# Approximate values from a learned model for known or invented materials

formula, symmetry, theory, modulus of elasticity in shear [GPa]
WFeSb14S24, Cm, ML-r2SCAN+rVV10, 15.9